Machine-learning estimates for known or invented materials (not simulated directly)

formula, method, remark, predicted Tauc gap energy ET [eV]
amorphous Hf72Zr14Ba14 oxide, ML-r²SCAN with HSE06's shift, a learned potential made the glass; this method failed a lab check, 5.42